## Sc2GaN3 (space group C2/c)
ML-r2SCAN results
predicted E_gap: 1.49 eV